Within ML-DFT-PBEsol, intermetallic Ni7Pt [Fm-3m] is found to have a ρ(300 K) of 3.4 μΩ-cm.

the rhombohedral KLaS2(10-14)/hexagonal AgCoO2(10-10) heterojunction was studied in ML-r2SCAN+rVV10 with HSE06 band edges, where its band offset VBM(KLaS2) − VBM(AgCoO2) equals 0.2 eV.

A Nd atom occupying a Zn lattice site in N12 P6 S1 Zn4 [I-43m] was studied in ML-hybrid DFT (HSE06) (remark: further charges may be stable; 4f levels left out), where its acceptor ionization energy (−1/0) equals 5.2 eV.

Within ML-DFT (r2SCAN), the (10-11) surface of CaAu3 [P63/mmc] is found to have a surface energy per unit area of 0.8 J m⁻².